Machine-learning estimates, not calculations

{"formula": "tetragonal zirconia-structured HfO2(001)–La(001) interface", "xc": "surrogate r²SCAN+rVV10", "remark": "this method failed a lab check: a work of adhesion's change between two substrates", "ideal work of separation [J/m2]": 1.64}
{"formula": "antiperovskite Ti3InN(111)/α-Ti3SiC2(0001) interface", "xc": "surrogate r²SCAN+rVV10", "ideal work of separation [J/m2]": 4.67}
{"formula": "trigonal Hf2N2S(01-11)/stannite Cu2CdGeTe4(110) interface", "xc": "surrogate r²SCAN+rVV10", "ideal work of separation [J/m2]": 0.71}
{"formula": "AlF3(10−10)–CuAu(101) interface", "xc": "surrogate r²SCAN+rVV10", "remark": "this method failed a lab check: a work of adhesion's change between two substrates", "ideal work of separation [J/m2]": 0.3}
{"formula": "Pm-3m ZrIr3(110) on P4/mmm CuAu(101)", "xc": "surrogate r²SCAN+rVV10", "ideal work of separation [J/m2]": 3.46}
{"formula": "trigonal Te(10-10)/orthorhombic GaO2H(100) interface", "xc": "surrogate r²SCAN+rVV10", "ideal work of separation [J/m2]": 0.29}
{"formula": "tetragonal TiAl3(101)/fergusonite GdNbO4(010) interface", "xc": "surrogate r²SCAN+rVV10", "remark": "this method failed a lab check: work of separation", "ideal work of separation [J/m2]": 1.66}
{"formula": "tetragonal PdS(110)/orthorhombic YF3(010) interface", "xc": "surrogate r²SCAN+rVV10", "ideal work of separation [J/m2]": 0.33}
{"formula": "rhombohedral Sr2NI(10-14)/rhombohedral B6As(10-11) interface", "xc": "surrogate r²SCAN+rVV10", "ideal work of separation [J/m2]": 0.69}
{"formula": "orthorhombic Ir2Si(100)/rock-salt HoN(100) interface", "xc": "surrogate r²SCAN+rVV10", "remark": "this method failed a lab check: work of separation", "ideal work of separation [J/m2]": 2.89}
{"formula": "Pm-3m FeNi3(100) on Fd-3m Gd2Ti2O7(100)", "xc": "surrogate r²SCAN+rVV10", "remark": "this method failed a lab check: work of separation", "ideal work of separation [J/m2]": 1.7}
{"formula": "hexagonal Ti5Si3(10-10)/orthorhombic Gd3NbO7(100) interface", "xc": "surrogate r²SCAN+rVV10", "remark": "this method failed a lab check: work of separation", "ideal work of separation [J/m2]": 2.27}
{"formula": "Si2N2O(110)–Zr(0001) interface", "xc": "surrogate r²SCAN+rVV10", "remark": "this method failed its lab check", "ideal work of separation [J/m2]": 2.86}
{"formula": "orthorhombic BaMgF4(010)/orthorhombic Sb2Se3(101) interface", "xc": "surrogate r²SCAN+rVV10", "ideal work of separation [J/m2]": 0.2}
{"formula": "cubic CaO(100)/orthorhombic CaTiO3(010) interface", "xc": "surrogate r²SCAN+rVV10", "ideal work of separation [J/m2]": 1.09}
{"formula": "tetragonal FeNi(100)/cubic Ir(110) interface", "xc": "surrogate r²SCAN+rVV10", "ideal work of separation [J/m2]": 4.95}